Machine-learning estimates for materials that may not exist (not first-principles results):

Formula, Symmetry, Method, Plasmonic FOM (−Re ε/Im ε) at 633 nm
PdPtLa2, No. 11, ML-r²SCAN, 0.01
LaMgPd4Ga2, R-3m, ML-r²SCAN, 1.16
Y12Zr3Ti2Mo4Au6, P3m1, ML-r²SCAN, 0.10
EuRh2As2, I4/mmm, ML-r²SCAN, 0.12
Sc3Ir2In, P4/mmm, ML-r²SCAN, 0.13
Y2Ga8Zn, P4/mmm, ML-r²SCAN, 0.65
Nb3Ir4, No. 166, ML-r²SCAN, 0.02
In2Ho8P, No. 12, ML-r²SCAN, 0.08
Ti2Ga3Ni6Rh8, C2/m, ML-r²SCAN, 0.12
B2Ni3Ti6, Cmmm, ML-r²SCAN, 0.03
Mg2Ag5Cu, No. 38, ML-r²SCAN, 4.86
Zn4Au3PdCa2, No. 115, ML-r²SCAN, 1.26
FeCdAl5, Cm, ML-r²SCAN, 0.02
PtZnLaGe2, No. 129, ML-r²SCAN, 0.00
SrMgNi4, F-43m, ML-r²SCAN, 0.52
Sc2IrCd, Pmmm, ML-r²SCAN, 0.13